Values estimated by a neural network:

ML-r2SCAN+U run on orthorhombic V2Bi6PO15 (space group No. 44) finished: bulk elastic modulus = 70 GPa
ML-DFT-HSE06 run on orthorhombic CsNiO2F (space group No. 40) finished: high-frequency dielectric constant ε∞ = 3.3
ML-DFT-r2SCAN run on crystalline HfTa gate on amorphous Al2O3 (remark: a learned potential made the glass; this method failed a lab check) finished: Φm,eff = 3.7 eV
ML-r2SCAN+rVV10 run on amorphous Hf0.64La0.25Si0.06Ba0.05OxNy (N/(N+O) = 0.14) (remark: a learned potential made the glass) finished: mass density = 8.0 g/cm3
ML-DFT-r2SCAN run on cubic Rb2LiPO4 (space group No. 215) finished: formation energy from the elements = -2.4 eV atom⁻¹
ML-RPBE run on cubic Co4Ga3Ge (space group No. 229), (110) surface plane finished: S adsorption energy (RPBE) = -1.2 eV
ML-r2SCANh run on rhombohedral Na2HfTeO6 (space group No. 146) (remark: without LO-TO splitting) finished: maximum zone-center phonon frequency (no LO-TO splitting) = 769 1/cm
ML-DFT-r2SCAN run on tetragonal Ta4Nb4Rh (space group No. 139) finished: bulk elastic modulus = 203 GPa
ML-DFT-r2SCAN run on ZrMo3B2P2 (space group Amm2) finished: estimated electronic band gap = 0.0 eV
ML-DFT-r2SCAN run on monoclinic Ga2GeO5 (space group No. 15), (20-1) surface plane, from the bulk band edges finished: ionization potential = 8.2 eV
ML-DFT-r2SCAN run on crystalline HfTiC2 gate on amorphous Al2O3, interfacial oxygen 4.5 nm⁻² (remark: a learned potential made the glass) finished: unrelaxed W_sep = 2.9 J/m^2
ML-r2SCAN+rVV10 with HSE06 band edges run on monolayer PtTe2 on CuZn(110) (remark: this method failed a lab check) finished: barrier height ΦBn = 0.8 eV